# ML estimates for materials that may not exist (not calculations)

With ML-r2SCAN+rVV10, we obtain for a GaBO3 (10-14)/Mo3Si (111) junction (remark: this method failed a lab check) an interface separation energy of 1.9 J/m². With ML-r2SCAN+rVV10, we obtain for Fm-3m LaSe(100) on Immm RbO(011), fit 2 (remark: this method failed a lab check) an interface separation energy of 0.2 J/m². Calculations on a Ti (0001)/rhombohedral BaTiO3 (11-20) junction with ML-r2SCAN+rVV10 (remark: this method failed a lab check) yield an interface separation energy of 2.7 J/m². With ML-r2SCAN+rVV10, we obtain for a Pd3Te2 (010)/hexagonal GaN (10-10) junction (remark: this method failed a lab check) an interface separation energy of 1.5 J/m². With ML-r2SCAN+rVV10, we obtain for Fddd RuGa2(010) on Fm-3m CaSe(100) (remark: this method failed a lab check) an interface separation energy of 0.9 J/m². Calculations on an Os (0001)/6H SiC (10-10) junction with ML-r2SCAN+rVV10 (remark: this method failed a lab check) yield an interface separation energy of 4.0 J/m². Calculations on a cubic TaN (100)/Se (10-10) junction with ML-r2SCAN+rVV10 (remark: this method failed a lab check) yield an interface separation energy of 2.1 J/m². Calculations on a HoNiSb (110)/Si (110) junction, coincidence cell 3 with ML-r2SCAN+rVV10 (remark: this method failed a lab check) yield an interface separation energy of 2.2 J/m². With ML-r2SCAN+rVV10, we obtain for an YCo5 (0001)/Mo2C (111) junction (remark: this method failed a lab check) an interface separation energy of 4.7 J/m². With ML-r2SCAN+rVV10, we obtain for P63/mmc Zr(0001) on Immm Li2PdO2(001), fit 2 (remark: this method failed a lab check) an interface separation energy of 3.8 J/m². Calculations on a Rb2S5 (001)/ZnWO4 (010) junction with ML-r2SCAN+rVV10 (remark: this method failed a lab check) yield an interface separation energy of 0.4 J/m². Calculations on a rhombohedral Al2O3 (11-23)/SnTe (110) junction, coincidence cell 2 with ML-r2SCAN+rVV10 (remark: this method failed a lab check) yield an interface separation energy of 0.8 J/m². Calculations on a bcc W (110)/Cs2SnCl6 (111) junction with ML-r2SCAN+rVV10 (remark: this method failed a lab check) yield an interface separation energy of 1.1 J/m². Calculations on P-421m BaTe3(001) on R-3m RbHoO2(10-14) with ML-r2SCAN+rVV10 (remark: this method failed a lab check) yield an interface separation energy of 0.3 J/m². Calculations on Pm-3m NdB6(111) on P-3m1 Cs2PtC2(10-10) with ML-r2SCAN+rVV10 (remark: this method failed a lab check) yield an interface separation energy of 0.3 J/m². Calculations on Pm-3m TlBr(100) on R-3m RbTbS2(10-14) with ML-r2SCAN+rVV10 (remark: this method failed a lab check) yield an interface separation energy of 0.4 J/m².